| Compound | Symmetry | System | Functional | Remark | Result |
|---|---|---|---|---|---|
| Y2C/Ge(001) | - | - | ML-r2SCAN with HSE06 band edges | this method failed a lab check | Schottky barrier to the conduction band 0.24 eV |
| La2TeO2 | I41md | N on Te's site | ML-HSE06 | further charges may be stable | (-1/0) defect level above the top of the valence band 0.99 eV |
| amorphous Hf0.5Y0.5O1.5N0.17 on a GaN substrate | - | - | ML-r2SCAN with hybrid band edges | a learned potential made the glass; this method failed a lab check | CBM of Hf0.5Y0.5O1.5N0.17 relative to GaN 1.53 eV |
| Al8 Eu1 Mn4 Nd2 | P-4m2, #115 | - | ML-r2SCAN | - | free-carrier plasma frequency 1.97 eV |
| Co7 O33 Sc7 Sr10 V1 | Amm2, #38 | - | ML-r2SCAN+U | - | hole effective mass mp* 5.9 m₀ |
| YCuOSe | P4/nmm | Mg on Y's site | ML-DD-RSH-CAM | further charges may be stable | (-1/0) defect level above the top of the valence band 0.10 eV |
| bilayer MnTe2 | - | - | ML-r2SCAN+rVV10 | this method failed a lab check | interfacial work of separation 0.384 J/m^2 |
| Mg7TeSe4O3 | Pm | - | ML-r2SCAN | - | high-frequency dielectric constant ε∞ (r2SCAN) 4.92 |
| tetragonal Sr3Ti2O7(001) deposited on orthorhombic LaInO3(110) | - | - | ML-r2SCAN+rVV10 | this method failed a lab check | separation work 1.25 J/m^2 |
| amorphous Ti58B33Nb9 | - | - | ML-r2SCAN | a learned potential made the glass | ρ 4.97 g/cm3 |
| Mg6TeO8 | Fm-3m | - | ML-PBEsol+U | - | ion-clamped dielectric constant 3.42 |
| Bi2 O4 Zn1 | Fd-3m, #227 | - | ML-r2SCAN | - | high-frequency dielectric constant ε∞ (r2SCAN) 5.78 |